MgZr3MoRu3S16 (P-62m, no. 189), at 300 kelvin
functional: ML-DFT (r2SCAN)
phonon thermal conductivity of the isotopically pure crystal: 9.9 W m-1 K-1